Predictions of a model fitted to DFT for materials that may not exist (not first-principles results):

With ML-r2SCAN+rVV10, we obtain for Y and Sc on each other's sites in YScSbSe (R3m) (charge: 0) a swap energy ΔE_swap for two nearby atoms of -0.06 eV.
With ML-r2SCAN+rVV10, we obtain for Cs and K on each other's sites in Cu2K3CsAs2 (#6) (charge: 0) a swap energy ΔE_swap for two nearby atoms of 0.09 eV.
Calculations on Hf and As on each other's sites in HfSiAs (#129) (charge: 0) with ML-r2SCAN+rVV10 yield a swap energy ΔE_swap for two nearby atoms of 3.91 eV.
Calculations on C and La on each other's sites in Au3LaC3 (#10) (charge: 0) with ML-r2SCAN meta-GGA yield a swap energy ΔE_swap for two nearby atoms of 7.27 eV.